bilayer ThSe2 by ML-r2SCAN+rVV10 (remark: this method failed a lab check) -> ideal work of separation 0.31 J m⁻²
bilayer ZrTiSe4 by ML-r2SCAN+rVV10 (remark: this method failed a lab check) -> ideal work of separation 0.31 J m⁻²
bilayer CoNiS4 by ML-r2SCAN+rVV10 (remark: this method failed a lab check) -> ideal work of separation 0.79 J m⁻²
bilayer ScSe3 by ML-r2SCAN+rVV10 (remark: this method failed a lab check) -> ideal work of separation 0.38 J m⁻²
bilayer Nb2AgF12 by ML-r2SCAN+rVV10 (remark: this method failed a lab check) -> ideal work of separation 0.26 J m⁻²
bilayer NiGe2 by ML-r2SCAN+rVV10 (remark: this method failed a lab check) -> ideal work of separation 0.44 J m⁻²
bilayer V2Se by ML-r2SCAN+rVV10 (remark: this method failed a lab check) -> ideal work of separation 0.49 J m⁻²
bilayer LaBr2 by ML-r2SCAN+rVV10 (remark: this method failed a lab check) -> ideal work of separation 0.20 J m⁻²
bilayer CoSe by ML-r2SCAN+rVV10 (remark: this method failed a lab check) -> ideal work of separation 0.38 J m⁻²
bilayer TaCoSe2 by ML-r2SCAN+rVV10 (remark: this method failed a lab check) -> ideal work of separation 0.36 J m⁻²
bilayer HfNBr by ML-r2SCAN+rVV10 (remark: this method failed a lab check) -> ideal work of separation 0.25 J m⁻²
bilayer PbNb2Te4 by ML-r2SCAN+rVV10 (remark: this method failed a lab check) -> ideal work of separation 0.38 J m⁻²
bilayer Nb3TeI7 by ML-r2SCAN+rVV10 (remark: this method failed a lab check) -> ideal work of separation 0.26 J m⁻²
bilayer TaAsO4 by ML-r2SCAN+rVV10 (remark: this method failed a lab check) -> ideal work of separation 0.41 J m⁻²
bilayer ThTe2I2 by ML-r2SCAN+rVV10 (remark: this method failed a lab check) -> ideal work of separation 0.21 J m⁻²
bilayer GeBi2Te4 by ML-r2SCAN+rVV10 (remark: this method failed a lab check) -> ideal work of separation 0.31 J m⁻²
bilayer NaPtPO3F(OH) by ML-r2SCAN+rVV10 (remark: this method failed a lab check) -> ideal work of separation 0.60 J m⁻²
bilayer GeBi2S4 by ML-r2SCAN+rVV10 (remark: this method failed a lab check) -> ideal work of separation 0.28 J m⁻²
bilayer SnCPH3O3 by ML-r2SCAN+rVV10 (remark: this method failed a lab check) -> ideal work of separation 0.21 J m⁻²
bilayer TiTe by ML-r2SCAN+rVV10 (remark: this method failed a lab check) -> ideal work of separation 0.40 J m⁻²
bilayer CrCu2Te4 by ML-r2SCAN+rVV10 (remark: this method failed a lab check) -> ideal work of separation 0.39 J m⁻²
bilayer HfNbS4 by ML-r2SCAN+rVV10 (remark: this method failed a lab check) -> ideal work of separation 0.33 J m⁻²
bilayer TiTeO4 by ML-r2SCAN+rVV10 (remark: this method failed a lab check) -> ideal work of separation 0.47 J m⁻²
bilayer TaSe2 by ML-r2SCAN+rVV10 (remark: this method failed a lab check) -> ideal work of separation 0.36 J m⁻²